Formula; Symmetry; System; Functional; Remark; Charge-state -1 formation energy (E_F at the VB maximum) [eV]
orthorhombic CaRh₂Se₄; No. 70; Rh on the Ca site (Rh(Ca)), Δμ at the growth limit of lowest defect ΔH_f; ML-r²SCAN with HSE06 band edges; further charges may be stable; 1.9